Estimates, from a fitted model

Columns: ML-estimated shear modulus [GPa]; ML-estimated Debye temperature [K]; ML-estimated ΔH_f [eV/atom]; ML-estimated volume per atom [Å³]
Imm2 Ag2Al0.01Ge0.99S3: 15.2 211 -0.30 22.1
CoB2: 136 801 -0.19 7.46
Al2 Ba3 P1 Sb3: 22.0 212 -0.98 33.1
Cu3Sb: 34.6 262 -0.03 14.78
hafnium magnesium germanide (Hf3Mg2Ge4): 65 320 -0.56 18.53
nickel(II) hydride (NiH2) (P4_2/mnm): 60 599 0.00 5.94
titanium aluminum carbide (Ti0.8Al0.2C0.98): 162 872 -0.78 10.43
intermetallic TaGa2: 75 328 -0.21 17.03
aluminum cadmium copper telluride (AlCdCuTe3): 19.8 197 -0.47 29.0
Dy2Cr2W3O12: 83 425 -2.66 11.70
rubidium monophosphide (RbP) (Fm-3m): 9.1 187 -0.50 31.5
Gd1 N1 O4: 30.1 350 -1.82 12.30
potassium lithium nitride (KLi2N): 15.7 371 -0.25 17.29
Os1 P1: 123 376 -0.40 13.68
niobium tantalum fluoride (Nb0.75Ta0.25F5): 12.3 229 -3.21 14.89
Ba0.92Ni4Sb7.79Si4.21: 46.0 297 -0.29 21.3
intermetallic Co0.2Ni0.8: 86 460 -0.03 10.92
Ba1 O8 Se2 Tl2: 16.0 208 -1.40 16.90
zinc titanium ruthenium antimonide (ZnTiRu2Sb2): 65 320 -0.42 17.87
niobium indium nitride (Nb2InN): 85 368 -0.71 15.11
intermetallic BeMg: 42.7 660 0.04 14.52
Y4Si16Co3: 76 543 -0.53 16.17
Al1 Mo1 Si1 (Cmcm): 121 589 -0.44 14.24
Ru0.976Fe0.011Ca0.003Mg0.001CO3: 57 476 -1.17 10.10
cesium gallium copper oxide (Cs2Ga2Cu2O7): 20.6 262 -1.55 17.43
Ge4 S9: 13.5 233 -0.40 25.1
intermetallic RbPt15Rh13: 103 332 -0.01 15.18
Fd-3m Nd2Zr2Se7: 32.2 245 -1.83 25.1
Ag3 P1: 25.1 203 0.03 17.45
intermetallic Cd2Ga: 16.3 185 -0.01 20.7
Al4 Pd3 Ti3 Tm6 V3: 38.8 256 -0.46 19.63
hafnium nickel fluoride (HfNi3F10): 42.6 404 -2.82 11.91